Neural-network predictions for materials that may not exist (not first-principles results):

At the ML-r2SCAN+rVV10 level, ordered CuSe0.2S0.8 (Cmcm, #63) shows a magnetisation of 0.019 T.